Approximate values from a learned model (not simulated directly):

When the AlSb–Cd₀.₉₃₇₅Hg₀.₀₆₂₅Se heterointerface, strained to GaAs (001) is calculated with ML-HSE06 with spin–orbit coupling (remark: this method failed a lab check), the conduction band lineup (Hg₀.₀₆₂₅Cd₀.₉₃₇₅Se measured from AlSb) is -0.73 eV. We ran ML-HSE06 with spin–orbit coupling on the Ga₀.₀₆₂₅In₀.₉₃₇₅P–AlSb₀.₃₇₅As₀.₆₂₅ heterointerface, strained to Ge (001) (remark: this method failed a lab check) and found that its conduction band lineup (AlAs₀.₆₂₅Sb₀.₃₇₅ measured from In₀.₉₃₇₅Ga₀.₀₆₂₅P) is 0.27 eV. We ran ML-HSE06 with spin–orbit coupling on the InP₀.₂₅As₀.₇₅–Ga₀.₅₆₂₅Al₀.₄₃₇₅As heterointerface, strained to InP (001) (remark: this method failed a lab check) and found that its conduction band lineup (Al₀.₄₃₇₅Ga₀.₅₆₂₅As measured from InAs₀.₇₅P₀.₂₅) is 0.70 eV. When the InP–Ga₀.₈₁₂₅Al₀.₁₈₇₅P heterointerface, strained to InP (001) is calculated with ML-HSE06 with spin–orbit coupling (remark: this method failed a lab check), the conduction band lineup (Al₀.₁₈₇₅Ga₀.₈₁₂₅P measured from InP) is 0.05 eV. When the In₀.₈₁₂₅Ga₀.₁₈₇₅As₀.₅P₀.₅–In₀.₂₅Al₀.₆₈₇₅Ga₀.₀₆₂₅As₀.₈₇₅P₀.₁₂₅ heterointerface, strained to InP (001) is calculated with ML-HSE06 with spin–orbit coupling (remark: this method failed a lab check), the conduction band lineup (In₀.₂₅Al₀.₆₈₇₅Ga₀.₀₆₂₅As₀.₈₇₅P₀.₁₂₅ measured from In₀.₈₁₂₅Ga₀.₁₈₇₅As₀.₅P₀.₅) is 0.68 eV. When the In₀.₇₅Al₀.₂₅P₀.₉₃₇₅Sb₀.₀₆₂₅–In₀.₅Al₀.₅As₀.₃₁₂₅P₀.₆₈₇₅ heterointerface, strained to GaAs (001) is calculated with ML-HSE06 with spin–orbit coupling (remark: this method failed a lab check), the conduction band lineup (In₀.₅Al₀.₅As₀.₃₁₂₅P₀.₆₈₇₅ measured from In₀.₇₅Al₀.₂₅P₀.₉₃₇₅Sb₀.₀₆₂₅) is 0.10 eV. When In0.125Al0.875As0.3125P0.6875/AlAs0.5625P0.4375 on In0.25Al0.75P(001) is calculated with ML-HSE06 with spin–orbit coupling (remark: this method failed a lab check), the conduction band lineup (AlAs₀.₅₆₂₅P₀.₄₃₇₅ measured from In₀.₁₂₅Al₀.₈₇₅As₀.₃₁₂₅P₀.₆₈₇₅) is -0.01 eV. We ran ML-HSE06 with spin–orbit coupling on In0.8125Ga0.1875As0.875Sb0.125/In0.125Al0.875Sb on GaSb(001) (remark: this method failed a lab check) and found that its conduction band lineup (In₀.₁₂₅Al₀.₈₇₅Sb measured from In₀.₈₁₂₅Ga₀.₁₈₇₅As₀.₈₇₅Sb₀.₁₂₅) is 1.37 eV. We ran ML-HSE06 with spin–orbit coupling on CdS/GaAs0.75Sb0.25 on In0.4375Ga0.5625As(001) (remark: this method failed a lab check) and found that its conduction band lineup (GaAs₀.₇₅Sb₀.₂₅ measured from CdS) is 0.30 eV. We ran ML-HSE06 with spin–orbit coupling on the Ga₀.₈₁₂₅In₀.₁₈₇₅As–Ga₀.₁₂₅Al₀.₈₇₅As heterointerface, strained to InP (001) (remark: this method failed a lab check) and found that its conduction band lineup (Al₀.₈₇₅Ga₀.₁₂₅As measured from In₀.₁₈₇₅Ga₀.₈₁₂₅As) is 0.56 eV. When the CdTe₀.₉₃₇₅Se₀.₀₆₂₅–CdTe heterointerface, strained to Hg₀.₀₆₂₅Cd₀.₉₃₇₅Te (001) is calculated with ML-HSE06 with spin–orbit coupling (remark: this method failed a lab check), the conduction band lineup (CdTe measured from CdSe₀.₀₆₂₅Te₀.₉₃₇₅) is 0.08 eV. When the GaSb₀.₅₆₂₅As₀.₄₃₇₅–In₀.₈₇₅Ga₀.₁₂₅As₀.₆₂₅P₀.₃₇₅ heterointerface, strained to InP₀.₄₃₇₅Sb₀.₅₆₂₅ (001) is calculated with ML-HSE06 with spin–orbit coupling (remark: this method failed a lab check), the conduction band lineup (In₀.₈₇₅Ga₀.₁₂₅As₀.₆₂₅P₀.₃₇₅ measured from GaAs₀.₄₃₇₅Sb₀.₅₆₂₅) is -0.23 eV. We ran ML-HSE06 with spin–orbit coupling on the Ge₀.₇₅Si₀.₂₅–Sn₀.₁₂₅Si₀.₈₇₅ heterointerface, strained to Si₀.₉₃₇₅Ge₀.₀₆₂₅ (001) (remark: this method failed a lab check) and found that its conduction band lineup (Si₀.₈₇₅Sn₀.₁₂₅ measured from Si₀.₂₅Ge₀.₇₅) is -0.31 eV. We ran ML-HSE06 with spin–orbit coupling on InP/MgS0.375Se0.625 on GaSb(001) (remark: this method failed a lab check) and found that its conduction band lineup (MgS₀.₃₇₅Se₀.₆₂₅ measured from InP) is 0.95 eV. When GaSb/AlAs0.5625Sb0.4375 on GaSb(001) is calculated with ML-HSE06 with spin–orbit coupling (remark: this method failed a lab check), the conduction band lineup (AlAs₀.₅₆₂₅Sb₀.₄₃₇₅ measured from GaSb) is 0.06 eV. When the Mg₀.₈₁₂₅Zn₀.₁₈₇₅S–Sn₀.₁₂₅Ge₀.₈₇₅ heterointerface, strained to GaAs (001) is calculated with ML-HSE06 with spin–orbit coupling (remark: this method failed a lab check), the conduction band lineup (Ge₀.₈₇₅Sn₀.₁₂₅ measured from Zn₀.₁₈₇₅Mg₀.₈₁₂₅S) is -0.57 eV.